ML-r2SCAN+rVV10 with HSE06 band edges gives a Ti3C2Cl2 contact to MoSSe monolayer (Se side down) (remark: this method failed a lab check) a Schottky barrier to the conduction band of 1.00 eV. ML-HSE gives an As atom occupying a S lattice site in Ga2TeS4 [No. 87] (remark: further charges may be stable) an acceptor ionization energy (0/-) of 0.56 eV. ML-r2SCAN+rVV10 with HSE06 band edges gives CuZn(110) on LaPO4(010) (monazite structure) a Schottky barrier to the conduction band of 3.58 eV. ML-r²SCAN gives a (100)-oriented surface of La-Zr-In compound La12ZrIn3 [No. 123] a surface energy σ of 0.83 J m⁻². ML-r²SCAN gives Sr9Ca2BRuRh [C2/m] a predicted energy band gap of 0.00 eV. ML-HSE06 + SOC gives AlAs0.75Sb0.25/AlP on GaAs(001) (remark: this method failed a lab check) an Ec(AlP) - Ec(AlAs0.75Sb0.25) of -0.39 eV. ML-r²SCAN gives the crystalline Cd–a-SiO2 interface (remark: a learned potential made the glass; this method failed a lab check) an EWF of 3.95 eV. ML-r2SCAN+rVV10 with HSE06 band edges predicts that TaSe3(001) (P21/m) on an InGaZnO4(11-20) (R3m) substrate (remark: this method failed a lab check) has a Schottky barrier to the conduction band of 1.37 eV. ML-r²SCAN predicts that Rb4LiV9SiO22 [Pc] has an E_form of -2.59 eV/atom. ML-DD-RSH-CAM predicts that a Se-site vacancy in Na3LiMo6Se8 (sodium lithium molybdenum selenide) [No. 148] (remark: further charges may be stable) has an ε(+/0) − Ev of 0.84 eV. ML-r²SCAN predicts that Bi(OH)2F [No. 11] has a bulk modulus B0 of 47.3 GPa. ML-r2SCAN+rVV10 predicts that NiSi(111) (Pnma) on top of BeO(10-10) (P63mc) (remark: this method failed a lab check) has an interfacial work of separation of 0.99 J m⁻². ML-r2SCAN+rVV10 predicts that Ba5CeSm4Se15 (barium cerium samarium selenide) [No. 14] (remark: without LO-TO splitting) has a top zone-centre optical mode of 239 1/cm. ML-r²SCAN predicts that the Y-Mg-Ag-Au compound YMgAgAu [No. 160] has a plasma energy ħω_p of 5.26 eV. ML-r²SCAN gives RbLi(NO3)2 [No. 19] a modulus of elasticity in shear of 7.5 GPa. ML-r²SCAN gives the Cs_W–W_Cs double antisite in CsNdW2O8 (cesium neodymium tungsten oxide) [No. 15] (charge: 0) a ΔE for site exchange of a nearby atom pair of 6.34 eV.